Surrogate-model predictions

ML-r2SCAN+rVV10 gives the cubic TmAu (100)/tetragonal Ti5Si4 (001) interface an interface separation energy of 3.07 J m⁻².
ML-r2SCAN+rVV10 predicts that the orthorhombic Pd2B (110)/cubic CoGa (110) interface has an interface separation energy of 2.59 J m⁻².
ML-r2SCAN+rVV10 predicts that the tetragonal CoPt (100)/FeB-type zirconium monogermanide (001) interface has an interface separation energy of 3.51 J m⁻².
ML-r2SCAN+rVV10 gives the monoclinic zinc diarsenide (100)/cubic carbon (100) interface an interface separation energy of 2.13 J m⁻².
ML-r2SCAN+rVV10 gives Fm-3m HfN(100) on P-3m1 TiSe2(0001) an interface separation energy of 1.98 J m⁻².
ML-r2SCAN+rVV10 gives Cmcm ScGe(010) on I-4 Cu2ZnSnS4(001) (remark: this method failed a lab check: work of separation) an interface separation energy of 2.02 J m⁻².
ML-r2SCAN+rVV10 gives the cubic germanium (110)/orthorhombic silicon diselenide (010) interface an interface separation energy of 0.18 J m⁻².
ML-r2SCAN+rVV10 predicts that the monoclinic Ni3Sn4 (100)/monoclinic bismuth vanadate (010) interface (remark: this method failed a lab check: work of separation) has an interface separation energy of 1.28 J m⁻².
ML-r2SCAN+rVV10 gives the fcc thorium (100)/cubic lithium bromide (100) interface (remark: this method failed a lab check: work of separation) an interface separation energy of 0.46 J m⁻².
ML-r2SCAN+rVV10 gives the cubic indium arsenide (110)/rhombohedral RbErO2 (10-14) interface an interface separation energy of 0.5 J m⁻².
ML-r2SCAN+rVV10 predicts that tantalum disilicide (0001) covered by scandium (0001) (remark: this method has passed no lab check, and failed one on pairs that react) has a work of interfacial separation per unit area of 3.98 J m⁻².
ML-r2SCAN+rVV10 predicts that ditungsten carbide (101) covered by rhodium (001) (remark: this method has passed no lab check, and failed one on pairs that react) has a work of interfacial separation per unit area of 5.13 J m⁻².
ML-r2SCAN+rVV10 predicts that the sillenite Bi12GeO20 (100)/tetragonal thallium tetrafluoroaluminate (001) interface has an interface separation energy of 0.42 J m⁻².
ML-r2SCAN+rVV10 predicts that the bcc tantalum (110)/FeB-type zirconium monogermanide (010) interface has an interface separation energy of 3.58 J m⁻².
ML-r2SCAN+rVV10 predicts that divanadium carbide (110) covered by Cu3Au (111) (remark: this method has passed no lab check, and failed one on pairs that react) has a work of interfacial separation per unit area of 3.31 J m⁻².
ML-r2SCAN+rVV10 gives vanadium monoboride (101) covered by CuAu (101) (remark: this method has passed no lab check, and failed one on pairs that react) a work of interfacial separation per unit area of 3.13 J m⁻².
ML-r2SCAN+rVV10 predicts that C2/c Pd5B2(100) on Pmmn RuB2(110) has an interface separation energy of 3.5 J m⁻².
ML-r2SCAN+rVV10 predicts that the B2 HoRh (110)/trirutile magnesium tantalate (101) interface (remark: this method failed a lab check: work of separation) has an interface separation energy of 1.83 J m⁻².
ML-r2SCAN+rVV10 predicts that zinc metatitanate (0001) covered by CuPd (110) (remark: this method failed a lab check: a work of adhesion's change between two substrates) has a work of interfacial separation per unit area of 1.23 J m⁻².
ML-r2SCAN+rVV10 predicts that the α-Pt2Si (100)/hexagonal calcium monophosphide (10-10) interface (remark: this method failed a lab check: work of separation) has an interface separation energy of 2.33 J m⁻².
ML-r2SCAN+rVV10 gives the tetragonal dihafnium silicide (101)/γ′-Cu3Al (001) interface an interface separation energy of 3.41 J m⁻².
ML-r2SCAN+rVV10 gives Fm-3m Co(111) on Cmcm Nb2B3(111) an interface separation energy of 3.87 J m⁻².
ML-r2SCAN+rVV10 predicts that the cubic scandium monoselenide (100)/rhombohedral CaGa2As2 (10-14) interface (remark: this method failed a lab check: work of separation) has an interface separation energy of 0.87 J m⁻².
ML-r2SCAN+rVV10 predicts that P42/mnm V8N(100) on P63/mmc NiAs(10-11) has an interface separation energy of 4.29 J m⁻².